Estimates for ideal, clean interfaces

compound & method & ideal work of separation (W$_{sep}$) [J/m2] \\
\hline
B1 KF(100)/orthorhombic Ba$_{2}$PdF$_{6}$(100) junction & surrogate r2SCAN+rVV10 & 0.35 \\
cubic PbS(110)/rhombohedral BaTiO$_{3}$(11$\bar{2}$0) junction & surrogate r2SCAN+rVV10 & 0.93 \\